Surrogate-model predictions for known or invented materials.

Crystal & Space group & Theory & Electrical resistivity at 300 K [uOhm cm] \\
\hline
Cu$_{2}$Te$_{4}$Ir$_{3}$S$_{6}$ & C2/m & ML-DFT-r2SCAN & 143 \\